Nd2Mo2O7 (space group Immm), (015) surface by ML-r2SCAN+U (remark: 4f levels left out) => IP 4.28 eV
BeZrSiO5 (space group P21/c), (010) surface by ML-r²SCAN => IP 7.57 eV
Cu3Rh13 (space group Im-3m), (111) surface by ML-r²SCAN => γ_surf 2.06 J m⁻²
Ga1 Sr1 (1 1 0) surface (space group P1̄, triclinic) by ML-r²SCAN => γ_surf 0.61 J m⁻²